zirconium platinum copper silicide ZrPtCuSi2 (space group I-4m2)
functional: ML-r2SCAN
plasma frequency: 4.1 eV

Hf4Fe4CuRh7 intermetallic (space group P4/mmm)
functional: ML-r2SCAN
plasma frequency: 3.4 eV

Ti3Cu2Al2 (space group P2/c)
functional: ML-r2SCAN
plasma frequency: 2.2 eV

MoVSi (space group P4/nmm)
functional: ML-r2SCAN, from the Fermi surface
mean plasma frequency: 4.1 eV

AgTi3Zr3PrAs8 (space group P1)
functional: ML-r2SCAN
plasma frequency: 2.5 eV

Y4Ag5Ni2 intermetallic (space group P2/m)
functional: ML-r2SCAN
plasma frequency: 3.5 eV

Ba6Cu2Si6Ir4C3 (space group P4/mmm)
functional: ML-r2SCAN
plasma frequency: 2.7 eV

FeCoPt4 intermetallic (space group P4/mmm)
functional: ML-r2SCAN
plasma frequency: 6.7 eV